Machine-learning estimates, not calculations

Q: What does estimated r²SCAN+rVV10 give for R-3m YOF(0001)/P4_2/mnm MgSb2O6(001)?
A: The work of separation is 1 J m-2.